| compound | space group | theory | phonon-limited resistivity at 300 K [μΩ cm] |
|---|---|---|---|
| Ga7Cu | Fm-3m | ML-r²SCAN | 9.3 |
| Tm6Zr2Ta5Nb2C15 | C2/m | ML-GGA-PBEsol | 32.4 |
| GdRh2V2 | I4/mmm | ML-GGA-PBEsol | 34.8 |
| Sc2Ni3Si | P63/mmc | ML-r²SCAN | 25.0 |
| Hf2NbSi2 | P4/mbm | ML-GGA-PBEsol | 16.5 |
| TiSn | P213 | ML-PBEsol with spin–orbit coupling | 66 |
| Na2UZr2S6 | C2/m | ML-PBEsol with spin–orbit coupling | 124 |
| ScPdNa | Pnma | ML-r²SCAN | 37.8 |
| KTi4SiAs2 | Cmcm | ML-GGA-PBEsol | 54 |
| SrMg5In2 | Immm | ML-r²SCAN | 18.6 |
| La6PN4 | Cmcm | ML-r²SCAN | 115 |
| HfOs | Pm-3m | ML-r²SCAN | 3.99 |
| Ti3Mn2Si3 | P63/mcm | ML-r²SCAN | 95 |
| SrCd3 | P63/mmc | ML-r²SCAN | 29.1 |
| FrYbMn3Zn6W3S20 | P3 | ML-r²SCAN | 156 |
| GaCuAl4 | I4/mmm | ML-r²SCAN | 5.6 |